Output of a DFT surrogate for materials that may not exist (not first-principles results)

When Zn_i diffusion in ZnHgTeSe3Br2 [P2_1/c] (ion charge: 2, path: the easiest) is calculated with ML-r2SCAN+rVV10 on a learned potential's paths, the E_mig is 0.65 eV.
When a neutral Ga vacancy in WGa2 [Pnma] (Ga-rich) is calculated with ML-DFT-r2SCAN, the defect formation enthalpy ΔH_f is 1.72 eV.
We ran ML-r2SCAN+rVV10 on an orthorhombic AlGaN2(010) [wurtzite (10-10)]/cubic GaAs(111)B junction (remark: this method failed a lab check) and found that its work of separation is 1.70 J m-2.
When the (100) facet of potassium metaantimonate (KSbO3) [Pnma] is calculated with ML-r2SCAN+rVV10, the ionization potential is 5.52 eV.
We ran ML-DFT-r2SCAN on Ta8Nb4SiGe2B9 [P6_3/mmc] and found that its bulk modulus is 251 GPa.
When nitrogen substituting for oxygen (N_O) in AgSnO(PO4) [C2/c] is calculated with ML-DFT-HSE06 (remark: further charges may be stable), the (-/0) CTL above the VBM is 1.41 eV.
We ran an ML model of a dielectric-dependent hybrid with spin–orbit coupling on the PbHfO3/SrSnO3 heterojunction, strained to SrHf0.5Ge0.5O3 (001) (remark: this method failed a lab check) and found that its conduction band lineup (SrSnO3 measured from PbHfO3) is -0.45 eV.
When a gallium monovacancy (V_Ga) in GaAlO3 [R-3c] is calculated with ML-DFT-HSE06 (remark: further charges may be stable), the (0/+) CTL above the VBM is 1.37 eV.